# Neural-network predictions for real and hypothetical materials (not first-principles results)

Ag7Cu [Fm-3m]; ML-r2SCAN; plasma frequency ωp: 8.43 eV
YCuBeSe3 [P21/m], at 300 K; ML-r2SCAN; lattice thermal conductivity without isotope scattering: 2.07 W m-1 K-1
AcHO [R-3m], O vacancy, in the growth that favours it most; ML-r²SCAN with HSE06 band edges (remark: further charges may be stable); ΔHf (EF = E_VBM + Eg/2): -0.95 eV
RhIn on Si(001), with segregated P; ML-r2SCAN; areal energy density of the interface: 0.06 J/m^2
amorphous SiO2/HfO2 stack with an oxide layer whose cations are 50% molybdenum and 50% zirconium; ML-r2SCAN (remark: a learned potential made the glass; this method failed a lab check; the HfO2 is largely crystalline); ΔVth: -0.177 V
a-Y0.7Zr0.3O1.41N0.16/gallium arsenide; ML-r²SCAN with hybrid band edges (remark: a learned potential made the glass; this method failed a lab check); electron tunneling barrier: 1.67 eV
monolayer PdSe2 on NiTe2; ML-r²SCAN+rVV10; work of separation without relaxation: 0.32 J/m^2
Ta5IrBi2 [I4/mcm]; ML-r2SCAN; estimated VBM–CBM gap: 0.00 eV
La3V on amorphous ZrO2; ML-r2SCAN (remark: a learned potential made the glass; this method failed a lab check); metal gate effective work function: 3.58 eV
GaS [P-6m2], Br_S defect; ML-HSE06 (remark: further charges may be stable); (0/+) charge transition level above the VBM: 1.78 eV
As2S3 [P63]; ML-r²SCAN+D4; G: 9.0 GPa
CrHfAsO6 [P-31c]; ML-r²SCAN+U+rVV10; heat of formation: -2.47 eV/atom
amorphous As-S-Se-Hf (22 at.% S, 19 at.% Se and 16 at.% Hf, balance As); ML-r²SCAN with HSE06's shift (remark: a learned potential made the glass; this method failed a lab check); estimated Tauc-plot optical bandgap: 1.56 eV
BeTl5Au2Br4Cl9 [P3m1]; ML-HSE06; estimated VBM–CBM gap: 1.76 eV
amorphous GeS3; ML-r²SCAN with HSE06's shift (remark: a learned potential made the glass; this method failed a lab check); estimated Tauc-plot optical bandgap: 2.41 eV
amorphous Ni-B-N (34 at.% B and 11 at.% N, balance Ni); ML-r2SCAN (remark: a learned potential made the glass; the modulus is about 15% above a fully relaxed glass's); Young modulus: 165 GPa